Estimates, from a fitted model

ML-estimated fundamental band gap [eV]
KCa2Nb3S10: 1.56
Ca2MgAs2: 1.74
Ca6FeC2N7: 1.86
Ca4Ge3Cl2S9: 2.95
Rb2CdGeTe4: 1.36
Ag2.85Tl0.15SbS3: 1.89